amorphous 37.9TiO2–18.3Nb2O5–26ZrO2–17.8SiO2 (mol%) / ML-r²SCAN+rVV10 (remark: a learned potential made the glass) / elastic modulus: 96 GPa
Y4Mg6Ir3Rh2 in P-3m1, (0001) facet / ML-r²SCAN / E_vac − EF: 3.25 eV